Surrogate-model predictions

## Pa-3 RuTe2(110)/F-43m GaN(110) interface
estimated r2SCAN+rVV10 results
work of separation (WoS): 0.94 J/m2

## Pnma FeB(110) on Pnma BaCu2Se2(001)
estimated r2SCAN+rVV10 results
remark: this method failed a lab check: work of separation
work of separation (WoS): 1.95 J/m2